Surrogate-model predictions

Q: What does ML-r2SCAN+rVV10 give for Cmcm BaZnOS(001) covered by I4₁/amd Sn(110) (remark: this method failed a lab check: work of separation)?
A: The work of separation W_sep is 0.53 J/m2.

Task: estimate the ML-r2SCAN+rVV10 result for TiN(001) on a M′-fergusonite-type YTaO₄(1̄11) substrate (remark: this method failed a lab check: a work of adhesion's change between two substrates).
Answer: work of separation W_sep 1.14 J/m2

Task: estimate the ML-r2SCAN+rVV10 result for Fm3̄m K₂Se(111) covered by Cmce KO(111).
Answer: work of separation W_sep 0.36 J/m2

Task: estimate the ML-r2SCAN+rVV10 result for Fm3̄m NdTe(100) covered by Pm3̄m HfRu(110).
Answer: work of separation W_sep 2.03 J/m2

Task: estimate the ML-r2SCAN+rVV10 result for P4/mbm Mo3B2(201) on Fd-3m Ca2Ta2O7(110) (remark: this method failed a lab check: work of separation).
Answer: work of separation W_sep 1.12 J/m2

Q: What does ML-r2SCAN+rVV10 give for Cmc2₁ Rb₂Se₃(010) covered by I4/mcm Mo₂B(211) (remark: this method failed a lab check: work of separation)?
A: The work of separation W_sep is 1.65 J/m2.

Task: estimate the ML-r2SCAN+rVV10 result for Pbcn Mo₂C(101) covered by P6̄m2 WC(101̄0).
Answer: work of separation W_sep 4.91 J/m2

Q: What does ML-r2SCAN+rVV10 give for Pnma MoGe₂(101) covered by P4₂/n Nb₃Si(100)?
A: The work of separation W_sep is 3.65 J/m2.

Task: estimate the ML-r2SCAN+rVV10 result for P6₃/mmc Dy(0001) covered by Pnma TiSi(001).
Answer: work of separation W_sep 3.11 J/m2

Q: What does ML-r2SCAN+rVV10 give for Cmc2₁ MoP₂(010) covered by P6̄2m Pd₂Si(101̄0)?
A: The work of separation W_sep is 2.14 J/m2.

Q: What does ML-r2SCAN+rVV10 give for Cmcm NbB(001) covered by Immm V₃B₄(112)?
A: The work of separation W_sep is 4.28 J/m2.

Task: estimate the ML-r2SCAN+rVV10 result for P6₃mc CdS(112̄0) covered by Pm3̄n V₃Sb(100) (remark: this method failed a lab check: work of separation).
Answer: work of separation W_sep 2.17 J/m2